A fitted model's guesses (not simulated directly)

## Se [P3_121], substitutional At
ML-hybrid DFT (HSE06) results
remark: further charges may be stable
transition level above valence band (0/-1): 1.0 eV

## SrZr4(AsO4)6 [R-3], substitutional Nb impurity at the Zr site
ML-DD-RSH-CAM results
remark: further charges may be stable
transition level above valence band (0/-1): 6.2 eV